# Properties predicted by machine learning for known or invented materials

[ML-r²SCAN] Ca3Mo2N4 [P3m1]: magnetic moment per atom = 0.000 Bohr magnetons per atom
[ML-r²SCAN] Sr2GeSi3O10 [P2_1]: magnetic moment per atom = 0.000 Bohr magnetons per atom
[ML-r²SCAN] Zn2Ni8Bi2As [R3m]: magnetic moment per atom = 0.000 Bohr magnetons per atom
[ML-r²SCAN] Zr8AlGe2 [C2/m]: magnetic moment per atom = 0.001 Bohr magnetons per atom
[ML-r²SCAN] ScCuAgZn [F-43m]: magnetic moment per atom = 0.000 Bohr magnetons per atom
[ML-r²SCAN] Cs2MgZn3F12 [R-3m]: magnetic moment per atom = 0.105 Bohr magnetons per atom
[ML-r²SCAN] Sn2Ge [P-3]: magnetic moment per atom = 0.000 Bohr magnetons per atom
[ML-r²SCAN] Sr3OS2 [Pnma]: magnetic moment per atom = 0.000 Bohr magnetons per atom
[ML-r²SCAN] La3Rh4Sn4 [I-43m]: magnetic moment per atom = 0.001 Bohr magnetons per atom
[ML-r²SCAN] RbMg4P3 [I-4m2]: magnetic moment per atom = 0.000 Bohr magnetons per atom
[ML-r²SCAN+rVV10] Tl3CdPu2Cl6 [C2/m]: magnetic moment per atom = 0.809 Bohr magnetons per atom
[ML-r²SCAN] Sr2CuFe3 [Fmmm]: magnetic moment per atom = 0.001 Bohr magnetons per atom